At the ML-r2SCAN, quasi-harmonic to first order level, Ca$_2$Rh$_5$GaSi$_2$ (P4/mbm) shows a r2SCAN-calculated average linear thermal expansivity at T = 300 K of 10.1 ×10⁻⁶ K⁻¹. According to ML-DFT-r2SCAN, the (201) Cr$_4$GeB surface (P4/nbm) has a work function φ of 4.42 eV.